Learned estimates of DFT results

When Br4In2NbRb2 (C2/m, #12) is calculated with ML-r2SCAN+rVV10, the electron effective mass is 1.26 electron masses. When Bi2H2STe (Pm, #6) is calculated with ML-HSE06, the estimated band gap is 1.49 eV. When Ag2CaGeO4 (C2/m, #12) is calculated with ML-r2SCAN, the bulk modulus is 108 GPa. We ran ML-r2SCAN on TaV3Sn2C2 (P3) and found that its estimated band gap is 0.00 eV. When GaSb/Mg0.125Zn0.875Te (substrate: InAs(001)) is calculated with ML-HSE06 + spin-orbit coupling (remark: this method failed a lab check), the hole barrier from the first layer into the second is 0.84 eV. When CaMn2(P2S7)2 (P1) is calculated with ML-r2SCAN+U and HSE06, the electronic permittivity is 6.12. We ran ML-r2SCAN+U+rVV10 on CuFe2O6W (P1, #1) and found that its estimated band gap is 0.69 eV. When the NiAs2–CdTe(110) interface is calculated with ML-r2SCAN with HSE06 band edges (remark: this method failed a lab check), the electron barrier is 0.41 eV. When Cu2HgGeTe4 (I-42m) is calculated with ML-r2SCAN, the shear modulus is 22.7 GPa. When PbSn0.25Zr0.75O3/PbHfO3 (substrate: SrTiO3(001)) is calculated with an ML model of a dielectric-dependent hybrid + spin-orbit coupling (remark: this method failed a lab check), the electron barrier from the first layer into the second is 0.02 eV. We ran ML-r2SCAN+rVV10 on BL SiAs2 (remark: this method failed a lab check) and found that its work of separation is 0.291 J/m². When a film of ZnSiN2(010) on WSe2(0001) is calculated with ML-r2SCAN+rVV10 (remark: this method failed a lab check), the work of separation is 0.38 J/m².